Estimates for ideal, clean interfaces

{"formula": "Fd-3m LuIr2(111) on Pm-3m ErMg(110)", "xc": "estimated r2SCAN+rVV10", "separation work [J m-2]": 3.9}
{"formula": "TiN(001) on Co-ended CoSi(111) (FeSi structure)", "xc": "estimated r2SCAN+rVV10", "remark": "this method has passed no lab check, and failed one on pairs that react", "ideal work of separation (W_sep) [J m-2]": 1.91}